Predictions of a model fitted to DFT for real and hypothetical materials (not first-principles results)

compound  symmetry  case  method  remark  result
orthorhombic ZrCuCsTe₂S  Cmcm  -  ML-r2SCAN+rVV10  -  estimated band gap E_g 0.00 eV
BL TaAgP₂Se₆  -  -  ML-r2SCAN+rVV10  this method failed a lab check  separation energy per unit area 0.274 J/m2
Sb (0001)/1L-PtTe₂ contact  -  -  ML-r2SCAN+rVV10  -  work of adhesion W_adh for rigid separation 0.31 J/m2
tetragonal Li₂InCu₉  P4/mmm  -  ML-DFT (r2SCAN)  -  Drude plasma energy ħΩ_p 7.80 eV
Cu₃Tl on an amorphous HfO₂ substrate  -  -  ML-DFT (r2SCAN)  a learned potential made the glass; this method failed a lab check  EWF 4.02 eV
monoclinic Ga₄MgO₇  C2/c  -  ML-r2SCAN, without spin-orbit coupling, over all directions  -  electron band mass 0.34 m_e
Pt (111) on a lithium niobate-type LiNbO₃ (11−20) substrate  -  -  ML-r2SCAN+rVV10  this method failed a lab check  interface separation energy 1.11 J/m2
Ta₀.₆₆Ba₀.₃₄O₀.₅₄₃N₀.₉₆₅ glass  -  -  ML-r2SCAN with HSE06's shift  a learned potential made the glass; this method failed a lab check  estimated Tauc gap 3.08 eV
orthorhombic barium tetragermanate (BaGe₄O₉)  Pnc2  calcium at the barium position, at the chemical potential limit most favorable to the defect  ML-r2SCAN+rVV10 with HSE06 band edges  further charges may be stable  formation energy with the Fermi level at midgap 0.63 eV
Ba₀.₅Pb₀.₅Zr₀.₅Sn₀.₅O₃/LaScO₃ heterostructure, pseudomorphic on KTaO₃(001)  -  -  an ML model of a dielectric-dependent hybrid+SOC  this method failed a lab check  hole barrier from Ba₀.₅Pb₀.₅Zr₀.₅Sn₀.₅O₃ into LaScO₃ 0.28 eV
Rb2NpPuSe4  P2/m  -  ML-hybrid DFT (HSE06)  -  estimated band gap E_g 1.44 eV
YZrCoNiSb2  R3m  (10-10) surface  ML-DFT (r2SCAN)  -  VBM depth below vacuum 3.85 eV